Formula; Symmetry; Method; Result
zinc tin selenide (ZnSnSe2); P6_3mc; ML-r2SCANh; electronic dielectric constant 8.8
PbV2O6; Pnma; ML-HSE06; electronic dielectric constant 4.92
MgGe(BO3)2; R-3; ML-HSE06; electronic dielectric constant 3.05
vanadium tungsten oxide (V2W3O14); P2_1/c; ML-HSE06, on the structure from r2SCAN+U; electronic dielectric constant 5.09
tin vanadium oxide (SnV2O6); P321; ML-HSE06; electronic dielectric constant 6.30
PbGdFeTiO6; Pc; ML-HSE06, on the structure from r2SCAN; high-frequency dielectric constant (HSE06) 5.96
TmYO2(O2); Cm; ML-HSE06; electronic dielectric constant 3.64
Ba6MgF14; R-3; ML-HSE06; electronic dielectric constant 2.24